Machine-learning estimates for possibly hypothetical materials.

According to ML-r²SCAN, TlSeRuO6 (No. 15) has a gap to the next-higher conduction band in the same spin channel of 0.03 eV. At the ML-r²SCAN+U level, Pb3Mn2TiO9 (No. 164) shows a gap to the next-higher conduction band in the same spin channel of 0.05 eV. At the ML-r²SCAN level, CsSrNpO4 (No. 107) shows a gap to the next-higher conduction band in the same spin channel of 0.07 eV. At the ML-r²SCAN+U level, Li4Cr3VO8 (No. 10) shows a gap to the next-higher conduction band in the same spin channel of 0.71 eV. At the ML-r²SCAN+U level, TbNiH3SeO7 (No. 2) shows a gap to the next-higher conduction band in the same spin channel of 0.04 eV. At the ML-r²SCAN+U level, Rb3UF7 (Cm) shows a gap to the next-higher conduction band in the same spin channel of 0.04 eV. According to ML-r²SCAN+U, AlFe5(GeO4)6 (No. 1) has a gap to the next-higher conduction band in the same spin channel of 0.17 eV. At the ML-r²SCAN+rVV10 level, CuS2O5 (No. 54) shows a gap to the next-higher conduction band in the same spin channel of 0.01 eV. At the ML-r²SCAN+rVV10 level, CrSe2O5 (No. 15) shows a gap to the next-higher conduction band in the same spin channel of 0.17 eV. At the ML-r²SCAN level, Ba10Bi3Sb2Os5O30 (No. 4) shows a gap to the next-higher conduction band in the same spin channel of 0.02 eV. According to ML-r²SCAN, Y6CrGe2Se14 (No. 1) has a gap to the next-higher conduction band in the same spin channel of 0.18 eV. At the ML-r²SCAN+U level, V2O(AsO4)2 (No. 62) shows a gap to the next-higher conduction band in the same spin channel of 0.00 eV.